Approximate values from a learned model (not first-principles results):

Within ML-r²SCAN, a WN contact to BP(001) is found to have an interface energy E_int of -0.74 J m-2.
Zr3Si2 on GaAs(001) was studied in ML-r²SCAN, where its interface energy E_int equals 0.18 J m-2.
an YZn contact to Si(100) was studied in ML-r²SCAN, where its interface energy E_int equals -0.34 J m-2.
a PtPb4 contact to SiGe(100) was studied in ML-r²SCAN, where its interface energy E_int equals 0.59 J m-2.